Approximate values from a learned model for possibly hypothetical materials (not calculations):

ML-r²SCAN gives amorphous SiO2/HfO2 with an oxide layer of 75% Ba and 25% Ta (remark: a learned potential made the glass; this method failed a lab check; the HfO2 is largely crystalline) a threshold shift of -1.123 V. ML-r²SCAN gives intermetallic Ca2AgAu4Sn3 (space group P-4m2, No. 115) a bulk modulus of 75 GPa. ML-r2SCAN+rVV10 with HSE06 band edges predicts that La on Zn's site in AgZnInSe3 (space group Cm) (in the growth that favours it most) (remark: further charges may be stable) has a formation energy with Fermi level in mid gap of 1.62 eV. ML-r²SCAN predicts that intermetallic Hf2Ti16Zn2Ga3 (space group I4/mmm, No. 139) has a predicted band gap of 0.00 eV. ML-r2SCAN+rVV10 predicts that silver neptunium chloride (AgNpCl6) (space group C2/m, No. 12) has a hole mass of 2.05 m_e. ML-r2SCAN+rVV10 predicts that an intermetallic IrIn3(100) slab (space group P42/mnm, No. 136) has a surface energy of 1.06 J/m². ML-r2SCAN+rVV10 with HSE06 band edges gives LaYO3(001) contacted by Ir(110) (remark: this method failed a lab check) an electron barrier of 3.65 eV. an ML model of a dielectric-dependent hybrid+SOC gives the SrSnO3/SrHfO3 interface grown on Ba0.5Pb0.5ZrO3(001) (remark: this method failed a lab check) an electron barrier from the first layer into the second of 2.53 eV. ML-r2SCAN, over all directions gives barium titanium oxide (Ba3Ti2O7) (space group I4/mmm, No. 139) a mean electron effective mass of 0.73 electron masses. ML-r2SCAN+rVV10 gives Co(0001)/single-layer WSSe (S side down) a unrelaxed work of separation of 1.12 J/m². ML-r2SCAN+U gives PbHgCr2Pu2O12 (space group C2/c, No. 15) a mean electron effective mass of 10.7 electron masses. ML-r2SCAN+rVV10 predicts that a-Sr0.46Si0.45Al0.09Ox (remark: a learned potential made the glass) has a Young's modulus of 65 GPa. ML-r2SCAN+rVV10 with HSE06 band edges predicts that RbLuSe2(0001) contacted by Cu2SnTe3(010) (remark: this method failed a lab check) has an electron barrier of 2.67 eV. ML-r2SCAN on a learned potential's paths predicts that O migration by the vacancy mechanism in B3NO6 (space group C2) (charge: -2, path: the easiest) has a migration barrier of 0.97 eV. ML-GGA-PBEsol gives RuSnNi2V3C (space group Fm-3m, No. 225) a resistivity at 300 K of 137 μΩ cm. ML-r²SCAN gives barium samarium fluoride (Ba4Sm3F17) (space group P1, No. 1) a mean electron effective mass of 1.37 electron masses. ML-r2SCAN with HSE06's shift gives amorphous hafnium yttrium aluminum oxynitride (Hf0.72Y0.16Al0.12O0.744N0.744) (remark: a learned potential made the glass; this method failed a lab check) a predicted Tauc gap of 3.32 eV. ML-r²SCAN gives ZnO(0001) contacted by CrP2 an interface energy of 1.13 J/m². ML-r²SCAN gives the (110) surface of Pd8Ga (space group I4/mmm) a surface energy of 1.58 J/m². ML-HSE06+SOC gives the Cd0.5Zn0.5Se/In0.0625Al0.9375As0.5Sb0.5 interface grown on GaAs0.5625Sb0.4375(001) (remark: this method failed a lab check) a hole barrier from the first layer into the second of -1.03 eV. ML-r²SCAN predicts that Mo–W–Zr metallic glass (48 at.% Mo, 39 at.% W and 13 at.% Zr) (remark: a learned potential made the glass) has a formation energy of 0.33 eV/atom. ML-r²SCAN predicts that an intermetallic ThIr2(311) slab (space group Fd-3m, No. 227) has a work function of 3.69 eV. ML-HSE06+SOC gives the Ge/Ge0.0625Si0.9375 interface grown on Ge(110) (remark: this method failed a lab check) a hole barrier from the first layer into the second of 0.53 eV. ML-GGA-PBEsol predicts that La5Ge3N (space group I4/m, No. 87) has a formation energy of -0.94 eV per atom. ML-r²SCAN gives RuGa on Si(111) an interface energy of -0.05 J/m². ML-r²SCAN predicts that V24Zn3B8C4 (space group P-6m2) has a resistivity at 300 K of 80 μΩ cm. ML-r²SCAN predicts that intermetallic ScPt9Sn2 (space group P4/mmm, No. 123) has a formation energy of -0.64 eV per atom. ML-RPBE gives the (110) surface of MgAlFe9Cu6Si4 (space group Cmc21) an adsorption energy of O by RPBE of -0.83 eV. ML-r2SCAN+rVV10 with HSE06 band edges predicts that P21 Te2O5(001) on Pc Ag2ZnSiS4(010) has a valence offset (film less substrate) of -2.13 eV. ML-GW (G0W0 from r2SCAN) gives Pb5TeO8 (space group P21/c) a predicted band gap of 3.56 eV. ML-r²SCAN gives an intermetallic Zr2Ni3(101) slab (space group I4/mmm, No. 139) a work function of 3.77 eV. ML-r²SCAN gives amorphous Mg44Sr29Si27 oxide (remark: a learned potential made the glass) a predicted gap with tail states of 3.92 eV.